Properties predicted by machine learning (not calculations).

[ML-DFT-r2SCAN] Sc₄CoIn₃ (P4/mmm): K/G = 1.78
[ML-DFT-r2SCAN] K₄SnF₆ (R3̄c): K/G = 2.11